Rough figures, taken from calculations and perturbed at random

1. Si, migration of the B$_\text{Si}$–V$_\text{Si}$ pair, -1 charge state, unpaired electrons: 2: approximate r²SCAN E$_{mig}$ for 3D diffusion 2.09 eV
2. hexagonal BN, migration of the F$_\text{N}$–V$_\text{N}$ pair, +3 charge state: approximate r²SCAN (remark: r2SCAN's barrier changed by -0.39 eV from the smaller supercell to the larger, so it may not be converged in the cell's size; The guest and the vacancy have formal charges of one sign, so they may repel, and be kept together only by the definition; At the highest saddle the closed shell isn't the lowest electronic state) E$_{mig}$ for 3D diffusion 4.34 eV
3. TiO2 (space group P42/mnm), Fe migration by the interstitial mechanism, rutile, charge +3, unpaired electrons: 3: approximate r²SCAN (remark: The test that the top is a first-order saddle didn't settle; If the spin changes on the way, to 5 unpaired electrons, the barrier in r2SCAN could be as low as 0.20 eV; In HSE06 the form with 5 unpaired electrons is 0.30 eV lower, and its own barrier is 0.24 eV) ΔE$_{m}$ ([0 0 1] direction) 0.71 eV
4. wurtzite BeO, diffusion of interstitial P, +5 charge state: approximate r²SCAN (remark: In r2SCAN another form that isn't compact lies up to 0.1 eV below the one that the barrier counts from) E$_{m}$ in the (0 0 1) plane 3.44 eV
5. GaN, diffusion of interstitial Fe, +2 charge state, unpaired electrons: 4: approximate HSE06 E$_{m}$ in the (0 0 1) plane 1.33 eV
6. CdTe, diffusion of interstitial Mn, +2 charge state, unpaired electrons: 5: approximate HSE06 (remark: The lowest form's or the saddle's largest moves, in the smaller cell and then in HSE06, add up to over 0.8 Å, so HSE06's value is less sure) E$_{mig}$ for 3D diffusion 0.37 eV
7. Ga2O3 (space group C2/m), In migration by the vacancy mechanism, β-phase, on Ga's site, paired with a vacancy of Ga, charge -3: approximate HSE06 (remark: The r2SCAN search in the smaller supercell gave a path whose top lies 0.4 eV above this path's highest saddle in that same cell) ΔE$_{m}$ ([0 1 0] direction) 1.49 eV
8. HfO2 (space group P21/c), As migration by the interstitial mechanism, monoclinic, charge -1: approximate HSE06 E$_{m}$ in the (1 0 0) plane 1.76 eV
9. GaP (space group F-43m), Ru migration by the interstitial mechanism, zinc-blende, charge 0, unpaired electrons: 2: approximate r²SCAN E$_{mig}$ for 3D diffusion 0.76 eV
10. ordered ferroelectric ZrHfO$_{4}$, diffusion of interstitial Na, +1 charge state: approximate r²SCAN ΔE$_{m}$ ([1 0 0] direction) 2.22 eV
11. GaAs, diffusion of interstitial Au, +1 charge state: approximate HSE06 E$_{mig}$ for 3D diffusion 0.11 eV
12. hexagonal La$_{2}$O$_{3}$, diffusion of interstitial Ar, neutral: approximate r²SCAN E$_{m}$ in the (0 0 1) plane 0.99 eV